Cr2ZnSiS6 (#225); ML-DFT (r2SCAN); shear modulus: 53 GPa
Ir(111)/TcP3(100) interface; ML-r2SCAN+rVV10 with HSE06 band edges (remark: this method failed a lab check); n-SBH: 0.23 eV
PdAs2/ZnO(0001) Schottky contact; ML-DFT (r2SCAN); interfacial energy: 1.47 J m-2
interface of Ag0.5Na0.5NbO3 with BaTiO3 on a (001) NdGaO3 substrate; an ML model of a dielectric-dependent hybrid + SOC (remark: this method failed a lab check); valence band step from the second layer to the first layer: 0.49 eV
PtRhTa2 (#123); ML-DFT (r2SCAN); shear modulus: 112 GPa
interface of AlP with GaAs0.125P0.625Sb0.25 on a (110) Zn0.8125Cd0.1875S substrate; ML-HSE06 + SOC (remark: this method failed a lab check); conduction band step from the first layer to the second layer: 0.39 eV
SrVO5SeF (#61), Cl_O; ML-hybrid DFT (HSE06) (remark: further charges may be stable); trap level Et − Ev (0/+1): 2.86 eV
2L-Mn(OH)2; ML-r2SCAN+rVV10 (remark: this method failed a lab check); reversible work of separation per unit interface area: 0.568 J m-2
Sr9Cu2Zn4O14 (C2/m), Li on Zn's site; ML-r2SCAN with HSE06 band edges (remark: further charges may be stable); trap level Et − Ev (-1/0): 0.95 eV
Ti4W5S30 (#143); ML-HSE06+D3; estimated energy gap: 1.58 eV
TiNi/CdS(000-1) Schottky contact; ML-r2SCAN with HSE06 band edges (remark: this method failed a lab check); n-SBH: 0.32 eV
Li2Zr3O7 (P21/m), neutral O vacancy, O-rich; ML-DFT (r2SCAN); E_form: 6.40 eV
TiN(001) on LaAlO3(10−14) (rhombohedral perovskite structure); ML-r2SCAN+rVV10 with HSE06 band edges; n-SBH: 0.77 eV
Nb3Te/Ge(001) Schottky contact; ML-r2SCAN with HSE06 band edges (remark: this method failed a lab check); n-SBH: 0.57 eV
Mg2GeO4 (Pnma), Eu on Ge's site, in the growth that favours it most; ML-r2SCAN with HSE06 band edges (remark: further charges may be stable); defect formation energy at mid-gap: 2.51 eV
amorphous SiO2/HfO2 stack with a layer of vanadium oxide at a cation areal density of 3.6×10¹⁴ cm⁻²; ML-DFT (r2SCAN) (remark: a learned potential made the glass; this method failed a lab check; the HfO2 is largely crystalline); Vth shift: -0.233 V
2L-AlGeTe; ML-r2SCAN+rVV10 (remark: this method failed a lab check); reversible work of separation per unit interface area: 0.241 J m-2
2L-GaAs2; ML-r2SCAN+rVV10 (remark: this method failed a lab check); reversible work of separation per unit interface area: 0.322 J m-2
Na3LiSn2O6 (C2/m), (131) surface; ML-DFT (r2SCAN); ionization energy: 5.35 eV
interface of KTaO3 with NaTaO3 on a (001) PrScO3 substrate; an ML model of a dielectric-dependent hybrid + SOC (remark: this method failed a lab check); valence band step from the second layer to the first layer: 0.01 eV
ZnHg2NiS4 (#4); ML-hybrid DFT (HSE06); estimated energy gap: 1.44 eV
FeRh2Cu (Pccm); ML-DFT (r2SCAN); ωp: 4.51 eV
Zr2Ba3Si22N34 (#7); ML-r2SCANh; ion-clamped dielectric constant: 4.36
Ba5Ga3 (I4/mcm), (101) surface; ML-DFT (r2SCAN); work function: 2.28 eV